# Estimates from a network trained on simulations for possibly hypothetical materials (not first-principles results)

When Eu1 O6 Rb3 Sb2 (space group C2/c) is calculated with ML-DFT-r2SCAN, the electron polaron coupling constant α is 8.
When Li2ThSnSe4 (space group P2/m) is calculated with ML-r²SCAN+rVV10 shifted to the HSE06 gap, the double refraction at long wavelengths is 0.24.